Estimates from a network trained on simulations for known or invented materials (not calculations).

Q: What does ML-r²SCAN give for the sodium orthotantalate (110) surface (space group C2/m, no. 12) (from the bulk band edges)?
A: The ionization energy is 4.7 eV.